# A fitted model's guesses for known or invented materials

ML-r²SCAN+rVV10 run on BaRa7Te5Pd2Pt21 [P4/mmm] finished: reflectance at a wavelength of 450 nm = 46 %
ML-r²SCAN run on Y4RhZn3 [P4/mmm] finished: reflectance at a wavelength of 450 nm = 43 %